Estimated by a model fitted to DFT

## film of P21/m molybdenum ditelluride (001) on P4/mmm TiAlN2(110) [rock salt (100)]
estimated r2SCAN+rVV10 results
work of separation: 0.8 J/m²

## P42/mnm IrO2(110) on P21/c Pt5Se4(001)
estimated r2SCAN+rVV10 results
work of separation: 1.1 J/m²

## film of Imm2 copper germanium telluride (010) on P63/mmc niobium diselenide (0001)
estimated r2SCAN+rVV10 results
work of separation: 0.3 J/m²

## lead(111) bonded to FeB-structured titanium monosilicide (110)
estimated r2SCAN+rVV10 results
remark: this method has passed no lab check, and failed one on pairs that react
work of separation: 1.3 J/m²

## P63/mmc Tb(10-10) on P63mc MoN(10-10)
estimated r2SCAN+rVV10 results
work of separation: 3.7 J/m²

## film of P-6m2 LiPd(10-10) on Fd-3m MgRh2O4(100)
estimated r2SCAN+rVV10 results
remark: this method failed a lab check: work of separation
work of separation: 3 J/m²

## film of P6/mmm YCu5(11-21) on P63/mmc molybdenum disulfide (0001)
estimated r2SCAN+rVV10 results
remark: this method failed a lab check: work of separation
work of separation: 1.2 J/m²

## P63/mmc Zn(0001) on P2/c ScNbO4(010)
estimated r2SCAN+rVV10 results
remark: this method failed a lab check: work of separation
work of separation: 0.6 J/m²

## film of Cmcm YGe3(010) on P21/c neodymium disulfide (010)
estimated r2SCAN+rVV10 results
remark: this method failed a lab check: work of separation
work of separation: 2 J/m²

## film of Pnma SRO(010) on I-4 CZTS(100)
estimated r2SCAN+rVV10 results
remark: this method failed a lab check: work of separation
work of separation: 1.4 J/m²

## Pm-3m HfIr3(110) on R-3m RbErS2(0001)
estimated r2SCAN+rVV10 results
remark: this method failed a lab check: work of separation
work of separation: 0.5 J/m²

## film of Pm-3n niobium-germanium(110) on P4/mmm MnPd(110)
estimated r2SCAN+rVV10 results
work of separation: 3.5 J/m²

## P6/mmm LaZn5(10-10) on Pm-3m SrHg(100)
estimated r2SCAN+rVV10 results
work of separation: 1.9 J/m²

## tin(100) bonded to spinel-structured magnesium gallate (001)
estimated r2SCAN+rVV10 results
remark: this method failed a lab check: a work of adhesion's change between two substrates
work of separation: 0.4 J/m²

## film of P4/nmm lanthanum oxychloride (001) on Fm-3m lithium hydride (100)
estimated r2SCAN+rVV10 results
work of separation: 0.2 J/m²

## Fd-3m HfMo2(100) on Pm-3m BaMoO3(100)
estimated r2SCAN+rVV10 results
work of separation: 3.5 J/m²